Estimates, from a fitted model

For each compound: ML-estimated band gap [eV]; ML-estimated volume modulus [GPa]; ML-estimated Debye temperature θ_D [K]
HfNF: 3.33 180 416
Cs2CdPdCl6: 2.15 27 183
PrNbO4 (C2/c): 4.53 140 394
K0.35Li6.65VN4: 2.56 73 655
Ga2SnPbSe6: 1.69 31 181
K0.96Na0.04LuSe2: 3.24 42 229
Sr0.5La1.5NiO4 (I4/mmm): 2.72 130 390
Cs3Sb0.9As0.1: 1.30 13 106
Eu0.9Bi0.1Lu2O4: 2.80 140 348
RbHoZnSe3: 2.51 29 191
YbZnAsO: 1.28 90 268
KNdSe4: 1.63 36 212
Ba1.2Ca0.8BiNbO6: 2.93 110 352
Cs3Bi0.6Sb1.4Br9: 2.41 14 127
BaK2SiSe5: 2.78 21 179
Sr6HfO8: 5.09 100 409